Crystal; Space group; Method; Formation energy [eV per atom]
Mn8Al7V3Ru7Rh11; Pmc21; ML-r2SCAN; -0.61